# Surrogate-model predictions for possibly hypothetical materials

Rb2(O2)Br (C2/m); ML-r²SCAN+rVV10; hole effective mass: 9.1 m₀